Predictions of a model fitted to DFT for known or invented materials

[ML-HSE] Ge14H22O8P2S2 [P-1, triclinic]: predicted E_gap = 3.58 eV
[ML-HSE] Cs3K3Sr4Ta2O12 [F222]: predicted E_gap = 4.49 eV
[ML-HSE] CuGe2BP4 [I-4, tetragonal]: predicted E_gap = 0.97 eV
[ML-HSE] TiTeIrSe3 [P2/m, monoclinic]: predicted E_gap = 0.00 eV
[ML-G0W0 with spin-orbit coupling] Tc2TeS3I4 [Pc, monoclinic]: predicted E_gap = 1.91 eV
[ML-HSE] K3TaTe3Se [P3m1]: predicted E_gap = 2.09 eV
[ML-GW (G0W0@r²SCAN)] K3CdB5O10 [P21/c]: predicted E_gap = 7.10 eV
[ML-HSE] InHoSe3 [P2_1/m, monoclinic] (remark: 4f levels left out): predicted E_gap = 2.00 eV